| Formula | Functional | Remark | ΔE_form [eV per atom] |
|---|---|---|---|
| amorphous silicon germanium calcium boron oxide (Ge/(Si+Ge+Ca+B) = 0.25, Ca/(Si+Ge+Ca+B) = 0.24, B/(Si+Ge+Ca+B) = 0.19) | ML-r2SCAN+rVV10 | a learned potential made the glass | -2.6 |
| amorphous Hf44Ta37Al19 oxide | ML-r2SCAN+rVV10 | a learned potential made the glass | -3.4 |
| amorphous Mg34As27Sn23In16 oxide | ML-r2SCAN+rVV10 | a learned potential made the glass | -2.1 |
| amorphous aluminum lithium oxide (Al0.79Li0.21O1.29) | ML-r2SCAN+rVV10 | a learned potential made the glass | -3.1 |
| amorphous Ta78Sr22 oxide | ML-r2SCAN+rVV10 | a learned potential made the glass | -3.1 |
| amorphous Zr62Hf25Ti13 oxide | ML-r2SCAN+rVV10 | a learned potential made the glass | -3.6 |
| a-S-P-Ni (33 at.% P and 11 at.% Ni, balance S) | ML-r2SCAN+rVV10 | a learned potential made the glass | -0.2 |
| amorphous Hf50B17Y33 | ML-DFT-r2SCAN | a learned potential made the glass | 0.0 |
| amorphous tantalum silicon aluminum oxide (Si/(Ta+Si+Al) = 0.24, Al/(Ta+Si+Al) = 0.12) | ML-r2SCAN+rVV10 | a learned potential made the glass | -3.0 |
| a-S-B (22 at.% B, balance S) | ML-r2SCAN+rVV10 | a learned potential made the glass | -0.3 |
| a-Sb-Se (39 at.% Se, balance Sb) | ML-r2SCAN+rVV10 | a learned potential made the glass | -0.1 |
| a-Se-Ga-S (37 at.% Ga and 19 at.% S, balance Se) | ML-r2SCAN+rVV10 | a learned potential made the glass | -0.6 |